Task: estimate the ML-r²SCAN+rVV10 result for amorphous Si45Mg35Ca13P7 oxynitride with 30% N (remark: a learned potential made the glass).
Answer: tensile modulus 117 GPa

Q: What does ML-r2SCAN give for Al7Mg6Y87 metallic glass (remark: a learned potential made the glass; the modulus is about 15% above a fully relaxed glass's)?
A: The tensile modulus is 39.0 GPa.